Surrogate-model predictions for real and hypothetical materials (not calculations):

Crystal; Symmetry; System; Theory; Surface formation energy [J/m^2]
monoclinic MgNa2O2; P21/c; (100) face; ML-r2SCAN meta-GGA; 0.7
orthorhombic W2TiGe6; C222; (010) face; ML-r2SCAN meta-GGA; 1.3
orthorhombic VZnYSrO6; Pnma; (100) face; ML-r2SCAN meta-GGA; 1.0
tetragonal Mo2MgO7; I-4m2; (100) face; ML-r²SCAN+U; 0.3
orthorhombic ZrAgCsS3; Cmcm; (130) face; ML-r²SCAN+rVV10; 0.5
tetragonal Rh8ZnTaSc3Zr3; P4/mmm; (104) face; ML-r2SCAN meta-GGA; 1.6
monoclinic Li8Fe2Si; C2/m; (100) face; ML-r2SCAN meta-GGA; 0.6
cubic RhMn4U; F-43m; (331) face; ML-r2SCAN meta-GGA; 1.7